Surrogate-model predictions (not calculations)

Compound	Space group	Theory	Refractive index at long wavelengths
Cs₂US₄	#139	ML-r2SCAN shifted to the HSE06 gap with spin–orbit coupling	2.6
ScFeN2	Cmce	ML-r2SCAN shifted to the HSE06 gap	3.2
LaFeWO₆	#163	ML-r2SCAN+U shifted to the HSE06 gap	2.1
KNa₂GaO₃	#63	ML-r2SCAN shifted to the HSE06 gap	1.7
Ba₅Re₃O₁₅Br	#185	ML-r2SCAN shifted to the HSE06 gap	2.0
C₁₆H₁₂N₂O₅Mn	#15	ML-r2SCAN+rVV10 shifted to the HSE06 gap	1.8
LiTaNbCuO₈	#2	ML-r2SCAN shifted to the HSE06 gap	2.3
ZrP₂S₆	#43	ML-r2SCAN+rVV10 shifted to the HSE06 gap	2.3
C₆H₁₂CaCoO₁₂	#15	ML-r2SCAN+U+rVV10 shifted to the HSE06 gap	1.59
Ca2ZnBi2	Cmc21	ML-r2SCAN+rVV10 shifted to the HSE06 gap	3.8
CsCdSc3O6	C2/c	ML-r2SCAN shifted to the HSE06 gap	1.9
Mg3FeTe4	P-43m	ML-r2SCAN+rVV10 shifted to the HSE06 gap	2.3